Machine-learning estimates, not calculations

Formula & Space group & Case & Functional & Result \\
\hline
2H-MoS2 & P63/mmc & Ga on Mo's site next to interstitial Cu & ML-predicted HSE06 & binding energy (positive if they attract) (Ga_Mo(-1) + Cu_i(+1) → Ga_Mo–Cu_i(0)) 0.74 eV \\
zinc-blende SiC & - & sulfur-sodium pair (S_C–Naᵢ) & ML-HSE06 & binding energy (positive if they attract) (S_C(+2) + Na_i(+1) + 2 e⁻ → S_C–Na_i(+1)) -0.4 eV \\
baddeleyite-type HfO₂ & - & manganese-yttrium pair (Mn_Hf–Y_Hf) & estimated HSE06 & binding energy (positive if they attract) (Mn_Hf(-1) + Y_Hf(-1) → Mn_Hf–Y_Hf(-2)) -0.01 eV \\
monoclinic ZrO₂ & P2₁/c, No. 14 & magnesium-oxygen pair (Mg_Zr–Oᵢ) & ML-predicted HSE06 & binding energy (positive if they attract) (Fermi level at mid-gap) 0.22 eV \\
θ-Al2O3 & C2/m & C on O's site next to Si on Al's site & ML-estimated HSE06 & binding energy (positive if they attract) (C_O(+3) + Si_Al(+1) → C_O–Si_Al(+4)) -1.37 eV \\
GaP & - & titanium-vacancy pair (Ti_Ga–v_P) & ML-HSE06 & binding energy (positive if they attract) (between neutral defects) 1.26 eV \\
GaN & - & phosphorus-yttrium pair (P_N–Y_Ga) & ML-estimated HSE06 & binding energy (positive if they attract) (between neutral defects) -0.44 eV \\
c-BN & - & phosphorus-rhenium pair (P_N–Re_B) & surrogate HSE06 & binding energy (positive if they attract) (between neutral defects) 0.54 eV \\
α-quartz SiO₂ & - & carbon-iodine pair (C_Si–I_O) & ML-predicted HSE06 & binding energy (positive if they attract) (Fermi level at mid-gap) 1.52 eV \\
zinc-blende GaAs & F-43m & Y on Ga's site next to interstitial Cl & surrogate HSE06 & binding energy (positive if they attract) (Y_Ga(0) + Cl_i(+1) → Y_Ga–Cl_i(+1)) 0.38 eV \\
ZnO & - & scandium-cobalt pair (Sc_Zn–Coᵢ) & estimated HSE06 & binding energy (positive if they attract) (Sc_Zn(+1) + Co_i(+2) → Sc_Zn–Co_i(+3)) -1.09 eV \\
α-quartz GeO₂ & P3₁21, No. 152 & arsenic-iron pair (As_Ge–Fe_Ge) & ML-HSE06 & binding energy (positive if they attract) (between neutral defects) 3.19 eV \\
bixbyite In₂O₃ & Ia-3, No. 206 & beryllium-zinc pair (Be_In–Zn_In) & estimated HSE06 & binding energy (positive if they attract) (Be_In(0) + Zn_In(-1) → Be_In–Zn_In(-1)) 0.3 eV \\
tetragonal SrTiO3 & I4/mcm & Si on O's site next to a vacancy of O & ML-HSE06 & binding energy (positive if they attract) (Si_O(0) + v_O(+2) → Si_O–v_O(+2)) 0.44 eV \\
wurtzite AlN & P63mc & Si on Al's site next to Sr on Al's site & ML-predicted HSE06 & binding energy (positive if they attract) (Fermi level at mid-gap) 0.74 eV \\
beta-Ga₂O₃ & - & boron-antimony pair (B_Ga–Sb_Ga) & ML-predicted HSE06 & binding energy (positive if they attract) (between neutral defects) 0.49 eV \\